Machine-learning estimates, not calculations

[surrogate r2SCAN] AlAs in F-43m, vacancy-mediated B diffusion, zinc-blende, on Al's site, paired with a vacancy of Al, charge -3: migration barrier = 2.19 eV
[ML-estimated r2SCAN] MgO in Fm-3m, Cu_Mg + V_Mg complex, q = -3, rock-salt: migration barrier = 1.88 eV
[ML-HSE06] h-BN, Be interstitial beside F in place of one N atom (remark: shallow levels aren't counted): transition level above valence band (-1/-2) = 5.37 eV
[surrogate HSE06] m-ZrO2, C_i-Fe_i complex (remark: shallow levels aren't counted): E_C − ε(0/-1) = 1.69 eV
[ML-estimated HSE06] α-Al2O3 in R-3c, Cl_O-Lu_Al complex (remark: shallow levels aren't counted): thermodynamic charge transition level (+2/+1) from the valence band = 0.28 eV
[ML-HSE06] diamond cubic Si in Fd-3m, one Ag atom in place of a host Si atom and substitutional Te on the Si site side by side: binding energy at E_F = mid-gap = 1.68 eV
[ML-predicted HSE06] CuAu-type InGaAs2, Mg substituting for Ga beside Lu at a Ga site, an ordered alloy: binding energy for E_F pinned at the conduction band's bottom = -0.02 eV
[ML-estimated HSE06] HfZrO4 in Pc, aluminum substituting for hafnium next to a missing zirconium atom, an ordered alloy (remark: shallow levels aren't counted): -3/-5 level relative to the VBM = 2.22 eV
[estimated HSE06] C in Fd-3m, single O atom replacing C adjacent to an extra C atom between lattice sites: energy gain upon O_C(+1) + C_i(+1) → O_C–C_i(+2) = 3.81 eV
[ML-estimated r2SCAN] zinc-blende GaSb, Ta(Ga) diffusing via V(Ga) in charge state +1: rate-limiting migration barrier = 1.86 eV
[estimated HSE06] cubic Y2O3 in Ia-3, K at an interstitial site as a nearest neighbour of the Zn_Y substitutional defect (remark: shallow levels aren't counted): ε(+1/0) − E_V = 0.82 eV
[ML-estimated HSE06] β-Si3N4, B on the Si sublattice adjacent to Zr occupying one Si site: fixed-charge binding energy (q = 0) = 0.45 eV
[surrogate HSE06] ZrSiO4 in I41/amd, vacancy-mediated Se diffusion, zircon-type, on O's site, paired with a vacancy of O, charge +2: kinetic barrier to long-range diffusion = 3.04 eV
[estimated HSE06] 4H-SiC, nearest-neighbor pair of silicon replacing a carbon atom and a Mg_Si substitution: stabilization energy of the pair in Mg_Si(-1) + Si_C(0) → Mg_Si–Si_C(-1) = 0.72 eV
[ML-predicted HSE06] wurtzite GaN in P63mc, Ag on Ga's site next to Cu on Ga's site: binding energy associated with Ag_Ga(-2) + Cu_Ga(-1) → Ag_Ga–Cu_Ga(-3) = -0.5 eV
[ML-estimated HSE06] bixbyite In2O3, Ga on O's site next to Ge on In's site: binding energy associated with Ga_O(0) + Ge_In(+1) → Ga_O–Ge_In(+1) = 1.15 eV
[surrogate r2SCAN] HfO2 in Pca21, B_i in charge state +1, polar orthorhombic: migration energy = 1.2 eV
[ML-estimated r2SCAN] WC-type TaN, Ag_N-V_N pair: migration enthalpy = 5.08 eV
[estimated HSE06] rhombohedral YOF, Si atom at an interstitial site with charge 0: rate-limiting migration barrier = 1.46 eV
[ML-HSE06] bulk 2H-WSe2, mobile interstitial Fe [+3]: energy barrier for diffusion (excluding formation) = 1.09 eV
[ML-predicted HSE06] zinc-blende GaAs in F-43m, complex of a C_Ga substitution and a hydrogen interstitial: binding energy (positive if they attract) (C_Ga(+1) + H_i(-1) → C_Ga–H_i(0)) = 2.06 eV
[estimated HSE06] α-quartz SiO2, Ba_Si-Zr_Si complex: energy gain upon Ba_Si(0) + Zr_Si(0) → Ba_Si–Zr_Si(0) = 1.15 eV
[ML-estimated HSE06] tungstenite (WS2) in P63/mmc, first-neighbour pair formed by substitutional Na on the W site and Ti occupying one W site: neutral binding energy = 0.95 eV
[surrogate HSE06] sphalerite (ZnS), Na_Zn-O_S pair: binding energy (positive if they attract) (Na_Zn(-1) + O_S(+1) → Na_Zn–O_S(0)) = 1.36 eV
[ML-r2SCAN] YF3 in Pnma, vacancy-mediated Te diffusion, orthorhombic, on F's site, paired with a vacancy of F, charge +2: diffusion barrier = 1.71 eV
[surrogate HSE06] rhombohedral LaAlO3, one C atom in place of a host O atom with Fe on the La sublattice as its nearest neighbour: pair binding energy at total charge -2 = 0.83 eV
[ML-HSE06] orthorhombic Si2N2O, Ag replacing a Si atom next to a Mn atom at an interstitial site (remark: shallow levels aren't counted): energy of the +1/0 transition above the valence band top = 1.77 eV
[estimated HSE06] monoclinic Ga2O3, magnesium on the gallium site next to substitutional rhenium on the gallium sublattice (remark: shallow levels aren't counted): ε(+2/+1) − E_V = 1.84 eV
[estimated HSE06] argutite (GeO2), Ga on Ge's site next to interstitial Cr: energy lowering upon pairing, Ga_Ge(-1) + Cr_i(+3) → Ga_Ge–Cr_i(+2) = 1.54 eV
[ML-HSE06] wurtzite AlN, Mn_Al substitution next to a Sc_Al substitution: charge-conserving binding energy for Mn_Al(0) + Sc_Al(0) → Mn_Al–Sc_Al(0) = 0.12 eV
[estimated HSE06] bixbyite Sc2O3, In at a site normally held by Sc paired with substitutional N on the O site at nearest-neighbour distance (remark: shallow levels aren't counted): thermodynamic +4/+2 level above the valence band = 1.27 eV
[surrogate HSE06] 2H-MoS2 in P63/mmc, Zr replacing a Mo atom paired with the Mo vacancy: binding energy for Zr_Mo(-2) + v_Mo(-1) → Zr_Mo–v_Mo(-3) = -0.03 eV